Sc4AuSn3 [P4/mmm] / ML-r2SCAN / formation energy -0.68 eV/atom